Surrogate-model predictions

{"compound": "InAs(110) [F-43m]/Sr3BiN(110) [Pm-3m]", "method": "estimated r2SCAN+rVV10", "work of separation [J/m²]": 0.7}
{"compound": "SiC2N4(111) [Pn-3m]/Na2Se(111) [Fm-3m]", "method": "estimated r2SCAN+rVV10", "work of separation [J/m²]": 0.9}
{"compound": "MoO2(100) [P21/c]/Sr2Ru3O10(100) [C2/m]", "method": "estimated r2SCAN+rVV10", "work of separation [J/m²]": 1.6}
{"compound": "LaOF(101) [P4/nmm]/HgF2(111) [Fm-3m]", "method": "estimated r2SCAN+rVV10", "work of separation [J/m²]": 1.8}
{"compound": "Hf3Si2(100) [P4/mbm]/MoTe2(0001) [P63/mmc]", "method": "estimated r2SCAN+rVV10", "remark": "this method failed a lab check: work of separation", "work of separation [J/m²]": 1.1}
{"compound": "InI(001) [Cmcm]/RbCaF3(100) [Pm-3m]", "method": "estimated r2SCAN+rVV10", "work of separation [J/m²]": 0.4}
{"compound": "Sr(001) on TaSi2(0001) (C40 structure)", "method": "estimated r2SCAN+rVV10", "remark": "this method has passed no lab check, and failed one on pairs that react", "work of separation [J/m²]": 1.9}
{"compound": "P63mc CdS(11-20) on P42/mnm RuIn3(001)", "method": "estimated r2SCAN+rVV10", "work of separation [J/m²]": 1.4}
{"compound": "Fm-3m Au(100) on I4/mmm ZrH2(101)", "method": "estimated r2SCAN+rVV10", "work of separation [J/m²]": 2.6}
{"compound": "I41md NbAs(101) on P-3m1 Co2AlSi2(0001)", "method": "estimated r2SCAN+rVV10", "work of separation [J/m²]": 2.3}
{"compound": "I4/mcm Fe2B(101) on Pm-3m YPt3(100)", "method": "estimated r2SCAN+rVV10", "work of separation [J/m²]": 4}
{"compound": "YGa2(11-20) [P6/mmm]/TiH2(101) [I4/mmm]", "method": "estimated r2SCAN+rVV10", "work of separation [J/m²]": 1.8}
{"compound": "GaSb(110) [F-43m]/CsH(110) [Fm-3m]", "method": "estimated r2SCAN+rVV10", "work of separation [J/m²]": 1.1}
{"compound": "WC(10-10) [P-6m2]/YB6(111) [Pm-3m]", "method": "estimated r2SCAN+rVV10", "work of separation [J/m²]": 3.4}
{"compound": "Imma BaAg2(011) on Pm-3m TmTl(111)", "method": "estimated r2SCAN+rVV10", "work of separation [J/m²]": 1.4}
{"compound": "Cu(110) [Fm-3m]/W5Si3(110) [I4/mcm]", "method": "estimated r2SCAN+rVV10", "work of separation [J/m²]": 4.3}
{"compound": "Zr2Se(100) [Pnnm]/YbHg(110) [Pm-3m]", "method": "estimated r2SCAN+rVV10", "work of separation [J/m²]": 1.8}
{"compound": "P21212 Pd7Se4(010) on P63/mmc Ti(0001)", "method": "estimated r2SCAN+rVV10", "work of separation [J/m²]": 4}
{"compound": "AuSn4(010) [Ccce]/Ti5Si4(001) [P41212]", "method": "estimated r2SCAN+rVV10", "work of separation [J/m²]": 2.4}
{"compound": "P4/nmm LaOF(100) on I-42d CuGaSe2(101)", "method": "estimated r2SCAN+rVV10", "work of separation [J/m²]": 0.5}
{"compound": "V(110) [Im-3m]/MoB2(10-11) [R-3m]", "method": "estimated r2SCAN+rVV10", "work of separation [J/m²]": 5.7}
{"compound": "MoN(10-10) [P63mc]/YGe3(010) [Cmcm]", "method": "estimated r2SCAN+rVV10", "work of separation [J/m²]": 2.7}
{"compound": "YH2(111) [Fm-3m]/BaCO3(001) [Pnma]", "method": "estimated r2SCAN+rVV10", "remark": "this method failed a lab check: work of separation", "work of separation [J/m²]": 0.4}
{"compound": "Ti3AlN(111) [Pm-3m]/TaO2(101) [P42/mnm]", "method": "estimated r2SCAN+rVV10", "work of separation [J/m²]": 3.7}